Machine-learning estimates.

Calculations on V8N(110)/ZrSe2(0001) with ML-r2SCAN+rVV10 (remark: this method failed a lab check) yield an ideal work of separation (W_sep) of 2.23 J/m².
Calculations on the (10-2) surface of Cs8KRb3La4H24 [P21] with ML-DFT (r2SCAN) yield a surface energy per unit area of 0.24 J/m².